# ML estimates

When La5YMg4 [P4/mmm] is calculated with ML-DFT (r2SCAN), the plasma frequency is 2.61 eV. We ran ML-DFT (r2SCAN) on Ce1 K2 O6 Te1 [P-1, #2] and found that its predicted VBM–CBM gap is 2.09 eV. When amorphous As67Y33 oxynitride with 7% N is calculated with ML-DFT (r2SCAN) (remark: a learned potential made the glass), the energy of formation per atom is -2.39 eV per atom. When rhombohedral Bi2Te2S (0001) contacted by orthorhombic PtGe (101) is calculated with ML-r²SCAN+rVV10 with HSE06 band edges (remark: this method failed a lab check), the φ_Bn is -0.64 eV. We ran ML-r²SCAN with HSE06's shift on glassy Si0.51Al0.31B0.18O1.298N0.305 (remark: a learned potential made the glass; this method failed a lab check) and found that its predicted optical band gap E_g from the Tauc plot is 5.85 eV. When O16 W1 Zr7 [P2_1/c, #14] is calculated with ML-DFT (r2SCAN), the bulk modulus B is 211 GPa. We ran ML-DFT (r2SCAN) on Co1 Mn4 Rh1 [I422, #97] and found that its predicted VBM–CBM gap is 0.00 eV. When 1L-SnO contacted by ZrN (100) is calculated with ML-r²SCAN+rVV10, the work of adhesion W_adh for rigid separation is 0.93 J/m^2. We ran ML-HSE06 on a learned potential's paths on Ba vacancy diffusion in Ba4 Bi1 O8 Sb1 [P2/c, #13] (ion charge: 2, path: the easiest) and found that its diffusion energy barrier is 1.35 eV. When glassy Sn8Te70Se22 is calculated with ML-r²SCAN+rVV10 (remark: a learned potential made the glass), the mass density ρ_m is 5.59 g/cm³. When PtCr2O8 [C2/m] is calculated with ML-r²SCAN and r²SCAN+rVV10, the ion-clamped dielectric constant is 6.20. When the ScNiGa2/β-Ga2O3 (100) metal-semiconductor junction is calculated with ML-r²SCAN with HSE06 band edges (remark: this method failed a lab check), the φ_Bn is 0.00 eV. We ran ML-r²SCAN+rVV10 on Rb2ZrSe3 [P6322] and found that its hole effective mass is 0.78 m0. We ran ML-r²SCAN+rVV10 on the Al (111)/X2 oxyorthosilicate-type Y2SiO5 (−111) interface (remark: this method failed a lab check) and found that its ideal work of separation (W_sep) is 1.02 J/m^2. When In1 La9 Mg2 [P4/mmm, #123] is calculated with ML-DFT-PBEsol, the bulk modulus B is 33.2 GPa. We ran ML-hybrid DFT (HSE06) on Se-site I (ISe) in Mg1 Se2 [Pa-3, #205] (remark: further charges may be stable) and found that its (+/0) thermodynamic transition level above the valence band edge is 0.97 eV. We ran ML-DFT (r2SCAN) on the (001) surface of HfAl3Si [Pmmn] and found that its specific surface energy is 1.32 J/m^2. When a cubic PbS (100)/trigonal BaZnO2 (10-10) heterostructure is calculated with ML-r²SCAN+rVV10 with HSE06 band edges, the valence band offset ΔE_v (positive if lower in the substrate) is 2.01 eV. We ran ML-HSEsol on Cd1 Cl6 K2 S2 U3 [P-1, #2] and found that its ion-clamped dielectric constant is 4.76. We ran ML-DFT (r2SCAN) on Ca1 La1 Ni4 [F-43m, #216] and found that its modulus of rigidity is 37.6 GPa. When Sr0.5Pb0.5Zr0.25Ti0.75O3/K0.5Ag0.5NbO3 on PrScO3(001) is calculated with an ML model of a dielectric-dependent hybrid+SOC (remark: this method failed a lab check), the conduction band offset ΔE_c (positive if lower in the first layer) is -0.53 eV. When the Sr (111)/Sr-terminated orthorhombic perovskite-type SrZrO3 (010) interface is calculated with ML-r²SCAN+rVV10 (remark: this method failed a lab check), the ideal work of separation (W_sep) is 0.85 J/m^2. We ran ML-r²SCAN+rVV10 on amorphous Sn39Se46S15 (remark: a learned potential made the glass) and found that its mass density ρ_m is 5.03 g/cm³. When TaSi/amorphous HfO2 is calculated with ML-DFT (r2SCAN) (remark: a learned potential made the glass; this method failed a lab check), the effective work function (EWF) is 3.96 eV.